Ti8Zn2NO14F3 [Cmcm] | ML-r2SCAN | hole mass: 9 m₀
TcTeO6F [P2_1/c] | ML-r2SCAN+rVV10 | hole mass: 6 m₀
FrCuCoS2 [I-4m2] | ML-r2SCAN | hole mass: 2.3 m₀
Gd5Cr4Se12Cl3 [P2/c] | ML-r2SCAN | hole mass: 0.9 m₀
V3Mo6Se4S8 [P-6] | ML-HSE06 | hole mass: 2.6 m₀
Al2TlGeBCl12 [P222_1] | ML-r2SCAN+rVV10 | hole mass: 9 m₀
Tl2V3I8 (thallium vanadium iodide) [C2/m] | ML-r2SCAN+U+rVV10 | hole mass: 5 m₀
Lu2Ge2O7 (lutetium pyrogermanate) [Imma] | an ML model of a calculation of effective masses (r2SCAN on HSE06's structure, without spin-orbit coupling) | mean hole effective mass mh*: 2.1 m₀
TlNaO [I4/mmm] | ML-r2SCAN | hole mass: 1.3 m₀
Sr3GaFeIrSe6 [P21] | ML-r2SCAN | hole mass: 5 m₀
Sr2GaGeAs [P2_1/m] | ML-r2SCAN+rVV10 | hole mass: 0.23 m₀
Cs3Sr2US6 (cesium strontium uranium sulfide) [P-3m1] | ML-r2SCAN+rVV10 | hole mass: 13 m₀
Rb2BaSnTe4 (rubidium barium tin telluride) [I-42m] | ML-r2SCAN+rVV10 | hole mass: 0.9 m₀
HgW2Se2S2 [R-3m] | ML-r2SCAN | hole mass: 0.7 m₀
LiHPtO3 [P-1] | ML-r2SCAN+rVV10 | hole mass: 2.8 m₀
CuSeCl5 [C2] | ML-r2SCAN+U+rVV10 | hole mass: 3.1 m₀
Ba2SiTe5 [Pnma] | ML-r2SCAN+rVV10 | hole mass: 0.6 m₀
Hg2Zn3Te5 [P-4m2] | ML-r2SCAN+rVV10 | hole mass: 0.5 m₀
CaTeO3 (calcium tellurite) [P2_1/c] | ML-r2SCAN | hole mass: 4 m₀
Al2Si5C5N2 [R3m] | ML-r2SCAN | hole mass: 0.9 m₀
Mg2InPN4 [Pmn21] | ML-r2SCAN | hole mass: 1.6 m₀
GeHf3O8 [P3_221] | ML-r2SCAN | hole mass: 5 m₀
Ba2ZrO4 (barium zirconium oxide) [Pbam] | ML-r2SCAN | hole mass: 2.5 m₀
NaLiC6S2F4 [P2_1/c] | ML-r2SCAN+rVV10 | hole mass: 3 m₀
RuOBr2 [Immm] | ML-r2SCAN+rVV10 | hole mass: 0.4 m₀
K3Tl2Pb5Br15 (potassium thallium lead bromide) [I4/mmm] | ML-r2SCAN+rVV10 | hole mass: 0.8 m₀
Ra3Nd6Al8Se12O12 [P-1] | ML-r2SCAN | hole mass: 2.2 m₀
K2LiGa3F12 [R-3m] | ML-r2SCAN | hole mass: 14 m₀
Ca2BiCrO6 [P21/c] | ML-r2SCAN+rVV10, averaged at 300 K | mean hole effective mass mh*: 4 m₀
AuAlWO6 [P1] | ML-r2SCAN | hole mass: 2.7 m₀
RhSbSe [Pca2_1] | ML-r2SCAN | hole mass: 0.5 m₀
Cd3Bi3ICl2 [P1] | ML-r2SCAN+rVV10 | hole mass: 0.5 m₀